Machine-learning estimates, not calculations

Within ML-predicted r2SCAN+rVV10, P21/m NbSe3(001) on Fd-3m Bi2Ru2O7(110) is found to have an ideal work of separation of 1 J/m^2.

Within ML-predicted r2SCAN+rVV10, the Ru<sub>2</sub>Si(010)/AlGaN<sub>2</sub>(100) [wurtzite (11-20)] interface (remark: this method failed a lab check: work of separation) is found to have an ideal work of separation of 2.57 J/m^2.

Within ML-predicted r2SCAN+rVV10, I4/mmm TiAl3(101) on Pm-3m LuMg(100) is found to have an ideal work of separation of 3 J/m^2.

Within ML-predicted r2SCAN+rVV10, the ruthenium aluminide (100)/monoclinic hafnium oxide (11-1) interface (remark: this method failed a lab check: work of separation) is found to have an ideal work of separation of 2.19 J/m^2.